# Properties predicted by machine learning for known or invented materials

Calculations on the tetragonal Pt2Si(100)/hexagonal WC(10-10) interface with ML-r2SCAN+rVV10 (remark: this method failed a lab check) yield a work of separation W_sep of 3.44 J/m². Calculations on the monoclinic ScNbO4(110)/cubic AlP(110) interface with ML-r2SCAN+rVV10 (remark: this method failed a lab check) yield a work of separation W_sep of 1.09 J/m². With ML-r2SCAN+rVV10, we obtain for I41/amd Sn(101) on Fm-3m Ca(111), fit 2 (remark: this method failed a lab check) a work of separation W_sep of 1.78 J/m². Calculations on the hexagonal Nd2O3(0001)/face-centered cubic Au(111) interface with ML-r2SCAN+rVV10 (remark: this method failed a lab check) yield a work of separation W_sep of 0.93 J/m². Calculations on Cmc21 Ag2GeS3(010) on P-4m2 InGaP2(001) [zincblende (100)] with ML-r2SCAN+rVV10 (remark: this method failed a lab check) yield a work of separation W_sep of 1.01 J/m². With ML-r2SCAN+rVV10, we obtain for the orthorhombic SrZrO3(010)/orthorhombic CaCl2(010) interface (remark: this method failed a lab check) a work of separation W_sep of 0.92 J/m². With ML-r2SCAN+rVV10, we obtain for R-3m B13C2(0001) on P-3m1 Ba5Ta4O15(0001) (remark: this method failed a lab check) a work of separation W_sep of 1.32 J/m². With ML-r2SCAN+rVV10, we obtain for the L-Mg2NF(001)/cubic LaCd(100) interface (remark: this method failed a lab check) a work of separation W_sep of 1.28 J/m². Calculations on the fcc Cu(111)/hexagonal InN(11-20) interface with ML-r2SCAN+rVV10 (remark: this method failed a lab check) yield a work of separation W_sep of 2.09 J/m². Calculations on the SiO2(110) (I-42d)/α-ZnAl2S4(100) interface with ML-r2SCAN+rVV10 (remark: this method failed a lab check) yield a work of separation W_sep of 1.81 J/m². Calculations on the trigonal SrMg2Sb2(0001)/SiO2(110) (I-42d) interface with ML-r2SCAN+rVV10 (remark: this method failed a lab check) yield a work of separation W_sep of 1.69 J/m². With ML-r2SCAN+rVV10, we obtain for the hexagonal MoTe2(0001)/antifluorite Rh2P(111) interface (remark: this method failed a lab check) a work of separation W_sep of 1.12 J/m². Calculations on the orthorhombic SrSnO3(010)/cubic AlSb(100) interface, lattice match 2 with ML-r2SCAN+rVV10 (remark: this method failed a lab check) yield a work of separation W_sep of 2.08 J/m². Calculations on P63/mmc Mo2GaC(0001) on C2/c Cu6Sn5(110) with ML-r2SCAN+rVV10 (remark: this method failed a lab check) yield a work of separation W_sep of 3.55 J/m². Calculations on the cubic BaF2(110)/trigonal SrGeTeO6(0001) interface with ML-r2SCAN+rVV10 (remark: this method failed a lab check) yield a work of separation W_sep of 0.73 J/m². With ML-r2SCAN+rVV10, we obtain for Im-3m Li(110) on P63/mmc AlTi4N3(0001) (remark: this method failed a lab check) a work of separation W_sep of 2.25 J/m².